{"formula": "melt-quenched amorphous Al0.08B0.39Se0.53", "xc": "ML-r2SCAN with HSE06's shift", "remark": "a learned potential made the glass; this method failed a lab check", "estimated optical band gap Eg from the Tauc plot [eV]": 2.63}